Estimated by a model fitted to DFT

- Hf2S(0001)/ZnTe(111)A junction: ML-r2SCAN+rVV10 (remark: this method failed a lab check: work of separation) W_sep 1.99 J/m2
- LiO(10-12)/cubic HfO2(111) junction: ML-r2SCAN+rVV10 W_sep 1.68 J/m2
- Pnma LaScO3(100) on Pm-3m PbTiO3(100): ML-r2SCAN+rVV10 W_sep 1.58 J/m2
- NbSe3(001)/PdTe(10-11) junction: ML-r2SCAN+rVV10 W_sep 0.62 J/m2